Machine-learning estimates, not calculations

## orthorhombic Ir2Si (100)/tetragonal Zr3Ge (100) interface
surrogate r2SCAN+rVV10 results
separation work: 5.21 J m⁻²